Estimated by a model fitted to DFT

the Ir(100)/Ta2N(0001) interface was studied in ML-predicted r2SCAN+rVV10, where its ideal work of separation equals 7.57 J/m2.
the WSi2(001)/SrGd2O4(001) interface was studied in ML-predicted r2SCAN+rVV10 (remark: this method failed a lab check: work of separation), where its ideal work of separation equals 1.68 J/m2.
Within ML-predicted r2SCAN+rVV10, the Mo3Ge(111)/Nb2Se(100) interface is found to have an ideal work of separation of 2.84 J/m2.
Within ML-predicted r2SCAN+rVV10, the TbZn(100)/NaMgF3(010) interface (remark: this method failed a lab check: work of separation) is found to have an ideal work of separation of 0.94 J/m2.
Within ML-predicted r2SCAN+rVV10, P63mc InN(11-20) on Fm-3m CsF(110) is found to have an ideal work of separation of 0.68 J/m2.
the InSe(0001) (P63/mmc)/HgF2(111) interface was studied in ML-predicted r2SCAN+rVV10, where its ideal work of separation equals 0.5 J/m2.
Within ML-predicted r2SCAN+rVV10, the TmMg(100)/Hf5Si3(10-10) interface is found to have an ideal work of separation of 3.05 J/m2.
the Pd20Te7(11-20)/HfSi(001) interface was studied in ML-predicted r2SCAN+rVV10, where its ideal work of separation equals 3.23 J/m2.